Surrogate-model predictions

estimated r2SCAN+rVV10 gives an Y (0001) coating on molybdenum disilicide-structured MoSi$_2$ (101) (remark: this method has passed no lab check, and failed one on pairs that react) a work of separation of 3.42 J/m².
estimated r2SCAN+rVV10 predicts that ScB$_{12}$ (110) on a TiIr$_3$ (110) substrate has a work of separation of 4.92 J/m².
estimated r2SCAN+rVV10 gives HfSi (001) on an InBr (010) substrate (remark: this method failed a lab check: work of separation) a work of separation of 1.01 J/m².
estimated r2SCAN+rVV10 gives Nb$_3$B$_2$ (110) on a TiGe$_2$ (010) substrate a work of separation of 3.38 J/m².
estimated r2SCAN+rVV10 gives hexagonal La (0001) on a TiSi$_2$ (010) [Cmcm] substrate a work of separation of 3.14 J/m².
estimated r2SCAN+rVV10 predicts that ThNi$_2$ (10$\bar{1}$1) on a Ru$_5$Si$_3$ (010) substrate has a work of separation of 4.28 J/m².
estimated r2SCAN+rVV10 predicts that Zr (10$\bar{1}$1) on an AlB$_2$ (10$\bar{1}$2) substrate has a work of separation of 5.15 J/m².
estimated r2SCAN+rVV10 predicts that Nb(110) on ZnGa2O4(001) (spinel structure) (remark: this method failed a lab check: a work of adhesion's change between two substrates) has a work of separation of 1.88 J/m².
estimated r2SCAN+rVV10 gives F-43m BN(110) on P-3m1 ZrS2(0001) a work of separation of 0.3 J/m².
estimated r2SCAN+rVV10 gives a Zn (0001) coating on C40-structured TaSi$_2$ (0001) (remark: this method has passed no lab check, and failed one on pairs that react) a work of separation of 2.19 J/m².
estimated r2SCAN+rVV10 predicts that Ag (100) on a MgGeP$_2$ (101) substrate (remark: this method failed a lab check: work of separation) has a work of separation of 1.28 J/m².
estimated r2SCAN+rVV10 predicts that Cmcm ZrSi2(010) on Cmcm MgTi2O5(110) (remark: this method failed a lab check: work of separation) has a work of separation of 1.97 J/m².
estimated r2SCAN+rVV10 predicts that a Sc (0001) coating on calcite-structured CaCO$_3$ (10$\bar{1}$4) (remark: this method failed a lab check: a work of adhesion's change between two substrates) has a work of separation of 1.1 J/m².
estimated r2SCAN+rVV10 predicts that a NiAl (110) coating on Li-ended γ-LiAlO2-structured LiAlO$_2$ (101) (remark: this method failed a lab check: a work of adhesion's change between two substrates) has a work of separation of 0.88 J/m².
estimated r2SCAN+rVV10 predicts that Zr$_2$Si (001) on a Cu (111) substrate has a work of separation of 3.41 J/m².
estimated r2SCAN+rVV10 gives ScS (100) on a SrWO$_4$ (001) substrate (remark: this method failed a lab check: work of separation) a work of separation of 1.21 J/m².